ML estimates for known or invented materials:

formula  symmetry  system  theory  remark  result
stannite Ag₂CdSnS₄  -  In-for-Cd substitution  ML-r²SCAN+rVV10 with HSE06 band edges  further charges may be stable  transition level above valence band (+1/0) 1.27 eV
Sr2ZnGe2  C2/m  (20-1) surface  ML-r2SCAN meta-GGA  -  work function 2.34 eV
(10-10) Ba₃CuSb₂O₉ surface  P6₃/mmc, no. 194  -  ML-r2SCAN meta-GGA  -  ionization energy 4.33 eV
(10-11) ScNb₃O₆ surface  P6₃22, no. 182  -  ML-r²SCAN+rVV10  -  ionization energy 3.84 eV
film of KBr(100) on Ba₃MgNb₂O₉(11-20)  -  -  ML-r²SCAN+rVV10 with HSE06 band edges  -  valence offset (film less substrate) -0.05 eV
(10-10) CaY₂Al₆ surface  P6/mmm, no. 191  -  ML-r2SCAN meta-GGA  -  work function 3.79 eV
(311) LiCl surface  Fm-3m, no. 225  -  ML-r2SCAN meta-GGA  -  ionization energy 7.49 eV
Zr5Pd4Au  P4/mmm  -  ML-r2SCAN meta-GGA  -  predicted band gap 0.00 eV
(110) Ca₂NbAl₂₃Ni₄ surface  P4/mmm, no. 123  -  ML-RPBE  -  adsorption energy of N by RPBE -1.15 eV
ScNi on AlGaN2(10-10)  -  -  ML-r²SCAN with HSE06 band edges  this method failed a lab check  electron barrier 1.53 eV
melt-quenched amorphous N:H (85 at.% N and 15 at.% H, ρ = 2.165 g/cm³)  -  -  ML-r²SCAN+rVV10  a learned potential made the glass  Young's modulus 105 GPa
Cs₄Na₂Gd₂H₃F₉  Pm-3m, no. 221  -  ML-HSE06 hybrid DFT  -  electronic permittivity 2.42
WC(11-20) on top of Si(100)  -  -  ML-r²SCAN+rVV10 with HSE06 band edges  this method failed a lab check  electron barrier 0.56 eV
PbTi0.25Ge0.75O3/NaSbO3 on PrScO3(001)  -  -  an ML model of a dielectric-dependent hybrid + spin-orbit coupling  this method failed a lab check  electron barrier from the first layer into the second -1.12 eV
a-TiTaP (atomic ratio Ti:Ta:P = 77:8:15)  -  -  ML-r2SCAN meta-GGA  a learned potential made the glass  formation energy -0.33 eV/atom
Ru₃P₄  C2/m, no. 12  -  ML-r2SCAN meta-GGA  -  plasma frequency 3.14 eV
hexagonal Co(0001) on top of Sb₂S₃(100)  -  -  ML-r²SCAN+rVV10 with HSE06 band edges  this method failed a lab check  electron barrier 0.72 eV
CoAl(110) on Co2Si-type Ni₂Si(100)  -  -  ML-r²SCAN+rVV10  this method failed a lab check  work of separation 3.66 J/m²
(11-23) Ra₂Pd₇O₁₆ surface  R-3, no. 148  from the bulk band edges  ML-HSE06 hybrid DFT  -  ionization energy 6.83 eV
PtCu₅Al₂  P2₁3, no. 198  -  ML-r2SCAN meta-GGA  -  predicted band gap 0.00 eV
Cr(110) on tugarinovite-type WO₂(111)  -  -  ML-r²SCAN+rVV10  this method failed a lab check  work of separation 2.60 J/m²
monolayer MoTe2 on Sn(100)  -  -  ML-r²SCAN+rVV10  -  unrelaxed work of separation 0.42 J/m²
Li₂₉Ga₃P₂S₁₆  Pna2₁, no. 33  -  ML-r2SCAN meta-GGA  -  hole mass 2.00 m_e
melt-quenched amorphous SiN:H (71 at.% Si, 22 at.% N and 7 at.% H, ρ = 2.344 g/cm³)  -  -  ML-r2SCAN meta-GGA  a learned potential made the glass  static dielectric constant 14.0
film of MgRh₂O₄(110) on tetragonal ZrO₂(100)  -  -  ML-r²SCAN+rVV10 with HSE06 band edges  -  valence offset (film less substrate) 1.87 eV
W3Al on amorphous Al2O3  -  -  ML-r2SCAN meta-GGA  a learned potential made the glass  unrelaxed work of separation 2.00 J/m²
Si/amorphous SiO₀.₈N₀.₈ interface  -  -  ML-r²SCAN with hybrid band edges  a learned potential made the glass; this method failed a lab check  electron barrier 2.35 eV
Bi3Ru on amorphous HfO2 with 2 O/nm² between them  -  -  ML-r2SCAN meta-GGA  a learned potential made the glass  unrelaxed work of separation 1.06 J/m²
Na₂HfSnSe₄  P2/m, no. 10  -  ML-r²SCAN+rVV10  -  plasma frequency 0.61 eV
TiB₂(0001) on top of MnTe(0001)  -  -  ML-r²SCAN+rVV10 with HSE06 band edges  this method failed a lab check  electron barrier 0.97 eV
Ti₂Sn₃Si  C222₁, no. 20  -  ML-r2SCAN meta-GGA  -  shear modulus 67 GPa
TlGe₂N₃  P-3m1, no. 164  -  ML-HSE06 hybrid DFT  -  predicted band gap 1.50 eV